# A fitted model's guesses for possibly hypothetical materials (not simulated directly)

Calculations on BaSrIn$_{8}$CoIr in P3m1, #156 with ML-r2SCAN yield a plasma frequency of 2.88 eV.
Calculations on Ba$_{4}$Si$_{2}$NiGePt$_{12}$ in C2/m, #12 with ML-r2SCAN yield a plasma frequency of 2.60 eV.
Calculations on LaRh2SiSb in P4/nmm with ML-r2SCAN yield a plasma frequency of 3.65 eV.
With ML-r2SCAN, we obtain for Sc$_{3}$Rh$_{2}$Hg$_{3}$ in R$\bar{3}$m, #166 a plasma frequency of 4.16 eV.
Calculations on Ca2IrPdP2 in Pmc21 with ML-r2SCAN yield a plasma frequency of 2.55 eV.
Calculations on Ru$_{5}$Ga$_{4}$Ge in P4/mmm, #123 with ML-r2SCAN yield a plasma frequency of 6.66 eV.
With ML-r2SCAN, we obtain for Bi$_{5}$Ag$_{2}$Au in I4/mcm, #140 a plasma frequency of 4.80 eV.
Calculations on ZnInSbPo in R3m, #160 with ML-r2SCAN+rVV10 yield a plasma frequency of 0.90 eV.
Calculations on Hf$_{3}$Ti$_{3}$N in Fd$\bar{3}$m, #227 with ML-r2SCAN, from the Fermi surface yield a directionally averaged Drude plasma energy of 1.54 eV.
Calculations on BaAg$_{3}$Al$_{2}$ in Cmmm, #65 with ML-r2SCAN yield a plasma frequency of 4.79 eV.
With ML-r2SCAN, we obtain for Sr6RhZn in P-31c a plasma frequency of 1.87 eV.
With ML-r2SCAN+rVV10, we obtain for Tc$_{2}$O$_{3}$Cl$_{4}$ in C2/m, #12 a plasma frequency of 2.98 eV.
Calculations on Cr$_{8}$GaIr$_{3}$Pt$_{4}$ in Cmcm, #63 with ML-r2SCAN yield a plasma frequency of 2.62 eV.
Calculations on GdSc$_{2}$Rh$_{2}$O$_{8}$ in R$\bar{3}$m, #166 with ML-r2SCAN yield a plasma frequency of 1.27 eV.
Calculations on Y$_{8}$C$_{4}$Bi in C2/m, #12 with ML-r2SCAN yield a plasma frequency of 1.58 eV.
Calculations on BaCr$_{5}$Se$_{4}$S$_{4}$ in R$\bar{3}$, #148 with ML-r2SCAN yield a plasma frequency of 0.77 eV.
Calculations on ZrGe$_{3}$ in Cmcm, #63 with ML-r2SCAN, from the Fermi surface yield a directionally averaged Drude plasma energy of 3.91 eV.
Calculations on Zn$_{2}$CuAg$_{3}$ in P$\bar{1}$, #2 with ML-r2SCAN yield a plasma frequency of 8.10 eV.
Calculations on YMo$_{4}$N$_{5}$ in P2/c, #13 with ML-r2SCAN yield a plasma frequency of 2.42 eV.
With ML-r2SCAN, we obtain for Ca$_{2}$In$_{4}$ZnSi$_{3}$ in P$\bar{4}$m2, #115 a plasma frequency of 4.70 eV.
Calculations on CeAu4Si2 in Cmmm with ML-r2SCAN yield a plasma frequency of 4.83 eV.
Calculations on Zn$_{16}$In$_{9}$Si$_{3}$ in P6$_{3}$/mmc, #194 with ML-r2SCAN yield a plasma frequency of 4.57 eV.
With ML-r2SCAN, we obtain for ZrNbSc in C2/m, #12 a plasma frequency of 3.31 eV.
With ML-r2SCAN, we obtain for BaSrIn$_{4}$Ag$_{6}$ in F222, #22 a plasma frequency of 4.03 eV.
With ML-r2SCAN+rVV10, we obtain for Ac3Ta6S13 in Cm a plasma frequency of 1.30 eV.
Calculations on MnNi6Pt in P4/mmm with ML-r2SCAN yield a plasma frequency of 5.74 eV.
Calculations on Ag$_{3}$Sn$_{2}$Y in Cmmm, #65 with ML-r2SCAN yield a plasma frequency of 4.69 eV.
Calculations on Y$_{9}$U$_{6}$Zn$_{9}$Si$_{7}$Ge$_{2}$ in P3m1, #156 with ML-r2SCAN yield a plasma frequency of 1.22 eV.
With ML-r2SCAN, we obtain for Sc$_{2}$SnRu$_{5}$Ge$_{2}$ in P6/mmm, #191 a plasma frequency of 3.47 eV.
Calculations on Nb$_{2}$FePd$_{5}$ in Pbam, #55 with ML-r2SCAN yield a plasma frequency of 2.67 eV.
Calculations on CuRu$_{3}$ZnGa in P2/m, #10 with ML-r2SCAN yield a plasma frequency of 4.33 eV.
With ML-r2SCAN, we obtain for MoPd$_{4}$Pt$_{5}$ in P4/mmm, #123 a plasma frequency of 5.70 eV.